Q: What does ML-r2SCAN meta-GGA give for Au₄SnCuIn₈ (R3̄m)?
A: The interband contribution to ε_2 at 1.25 eV is 31.

Q: What does ML-r2SCAN+rVV10 give for IrSe₄ (P2₁/c)?
A: The interband contribution to ε_2 at 1 eV is 9.

Q: What does ML-r2SCAN meta-GGA give for HfSi₂Rh₅ (I4/mmm)?
A: The real part ε_1 of the complex permittivity for 633 nm light is 8.

Task: estimate the ML-r2SCAN+U result for CaSrO₄B (Pnma).
Answer: average sound velocity 3.5 km s⁻¹

Q: What does ML-r2SCAN + SOC give for Ga2TeSe2 (I41md)?
A: The r2SCAN band gap with spin-orbit coupling is 1.9 eV.

Q: What does ML-r2SCAN meta-GGA give for Pd₁₂Sn₄ZnAl₃ (I422)?
A: The reflectivity at 450 nm is 51 %.

Task: estimate the ML-r2SCAN meta-GGA result for RhPt₁₅Ni₇La₄₂Sr₄ (P6/m).
Answer: wavelength at the reflectance minimum 433 nm

Q: What does ML-r2SCAN meta-GGA give for Ca2Rh2GaAl3 (Cm)?
A: The interconnect figure of merit ρλ is 15 ×10⁻¹⁶ Ω m².

Task: estimate the ML-r2SCAN+rVV10 result for Be₂ZnTe₃ (P3m1) (for T = 300 K).
Answer: cutoff frequency for 50% of the phonon heat transport 53 cm^-1

Q: What does ML-r2SCAN meta-GGA give for the (001) face of sodium strontium orthoborate (P2₁/c)?
A: The E − E_VBM of occupied surface states is 0.18 eV.

Q: What does ML-r2SCAN meta-GGA give for Ni₈Ga₃La₂Ge₇ (P6₄22)?
A: The bulk modulus under hydrostatic loading is 130 GPa.

Task: estimate the ML-HSE06 + SOC result for an InₓGa₁₋ₓN (x = 0.1875)/AlₓGa₁₋ₓN (x = 0.6875) heterostructure on ZnO(101̄0).
Answer: estimated band gap of Al₀.₆₈₇₅Ga₀.₃₁₂₅N 3.9 eV

Q: What does ML-r2SCAN meta-GGA give for Ti5PbIn4 (P4/mmm)?
A: The interband contribution to ε_2 at 1.5 eV is 22.

Q: What does ML-r2SCAN+rVV10 with HSE06 band edges give for the tetragonal HfO₂(101)/NbBO₄(100) interface?
A: The conduction-band offset (HfO₂ minus NbBO₄) is 1.9 eV.

Task: estimate the ML-r2SCAN+rVV10 result for amorphous Ga76C24 oxide (remark: a learned potential made the glass).
Answer: average bond length d_avg 1.81 Å

Q: What does ML-r2SCAN with HSE06 band edges give for VH₂ on CdSe(0001) (remark: this method failed a lab check)?
A: The p-type Schottky barrier is 1.7 eV.

Task: estimate the ML-r2SCAN meta-GGA result for Ca4Mg24Mn2Al14Pt (P-3).
Answer: elastic modulus c11 99 GPa

Task: estimate the ML-r2SCAN meta-GGA result for CoNi14Ir (Amm2).
Answer: mean imaginary part of the interband dielectric function from 800 to 2500 nm 53

Task: estimate the ML-r2SCAN+rVV10 result for the CsF(100)/Nb₂Zr(011) (Pnma) interface.
Answer: shortest distance across the interface 2.1 Å

Task: estimate the ML-r2SCAN+rVV10 shifted to the HSE06 gap result for Zn21Te2H9Se4Br3 (P-1).
Answer: estimated absorption threshold measured from the band-gap energy 0.34 eV

Task: estimate the ML-r2SCAN meta-GGA result for W₃RhIn₂Hf₂N₅ (Cmcm).
Answer: interconnect figure of merit ρλ 24 ×10⁻¹⁶ Ω m²

Task: estimate the ML-r2SCAN meta-GGA result for Sr2SnZrO6 (R3).
Answer: unsigned hydrostatic piezo coefficient d_h 5.4 pC/N

Q: What does ML-r2SCAN meta-GGA give for LaZn3Sn3 (R-3m)?
A: The reflectivity at 650 nm is 63 %.

Q: What does ML-r2SCAN meta-GGA give for AlZn₃Cu₄Ba₂ (P4̄m2)?
A: The absorption cross section per unit volume of a small sphere in water from 700 to 1350 nm is 4.0 μm²/μm³.